Ag(111) on a Ca-terminated CaTiO$_3$(010) substrate by ML-r2SCAN+rVV10 with HSE06 band edges -> electron barrier 1.5 eV
tetragonal Ni$_2$Zr$_7$O$_{16}$ (001) [I4$_1$/amd, tetragonal] by ML-r2SCAN meta-GGA -> surface energy 1.2 J/m2
Pt(001) on YF3(001) (β-YF3 structure) by ML-r2SCAN+rVV10 (remark: this method failed a lab check) -> work of separation 0.7 J/m²
orthorhombic ZrTi$_2$Rh [Cmcm, orthorhombic], neutral vacancy on the zirconium sublattice, in the zirconium-rich limit by ML-r2SCAN meta-GGA -> formation energy 3.3 eV